Machine-learning estimates, not calculations

| formula | symmetry | system | theory | result |
|---|---|---|---|---|
| monoclinic HfO2 | No. 14 | F atom occupying an O lattice site next to an interstitial Cr atom | ML-predicted HSE06 | pair binding energy ((F_O-Cr_i)⁺³ from F_O⁺¹ + Cr_i⁺², energy cost of separating the pair) -0.41 eV |
| 4H-SiC | - | Pd atom occupying a C lattice site next to an interstitial F atom | ML-estimated HSE06 | pair binding energy ((Pd_C-F_i)⁺¹ from Pd_C⁰ + F_i⁺¹, energy cost of separating the pair) 1.98 eV |